Predictions of a model fitted to DFT.

With ML-r2SCAN+rVV10, we obtain for Y6Ti24C10N12O5 (C2/m) a ΔE_f of -1.83 eV per atom.

Calculations on Cu₅SiPb₂Se₈ (I4/mmm) with ML-r2SCAN+rVV10 yield an unscreened plasma frequency of 1.96 eV.

With ML-DD-RSH-CAM, we obtain for an aluminum-for-zinc substitution in Zn₃O₂Se (Cmc2₁) (remark: further charges may be stable) a trap level E_t − E_v (+/0) of 2.85 eV.

With ML-PBEsol + SOC, we obtain for Sc₆SnSe₅ (C2/m) a bulk resistivity at room temperature of 33.8 μΩ cm.

Calculations on a dilute Se impurity in Pd with ML-DFT (r2SCAN) yield an enthalpy of solution from the pure element of -0.06 eV.

Calculations on the barium disilicate (100) (Pnma)/antimony telluride (0001) (R-3m) heterojunction with ML-r2SCAN+rVV10 with HSE06 band edges yield an E_v(film) - E_v(substrate) of -1.60 eV.

Calculations on bilayer NbCrSe5 with ML-r2SCAN+rVV10 (remark: this method failed a lab check) yield a separation work of 0.411 J/m2.

With ML-DFT (r2SCAN), we obtain for Fe₇₆Ta₁₀Ni₉Al₅ amorphous alloy (remark: a learned potential made the glass) a ρ of 8.89 g cm⁻³.

Calculations on Li₃Cu₂Zn₄ (11-20) (P-3m1) with ML-DFT (r2SCAN) yield a surface energy of 1.05 J/m2.

With ML-DFT (r2SCAN), we obtain for the tungsten/cadmium selenide (000-1) interface an interfacial energy of 1.70 J/m2.

Calculations on Cs₉K₃Fe₂S₈ (P-1) with ML-DFT (r2SCAN) yield a ΔE_f of -1.19 eV per atom.

Calculations on the junction between β-Al₀.₂₅In₀.₅Ga₁.₂₅O₃ and β-(AlₓGa₁₋ₓ)₂O₃ (x = 0.375), (−201) orientation, at the in-plane lattice constant of β-Al₀.₅Ga₁.₅O₃ with an ML model of a dielectric-dependent hybrid + SOC (remark: this method failed a lab check) yield an E_v(first layer) - E_v(second layer) of 0.53 eV.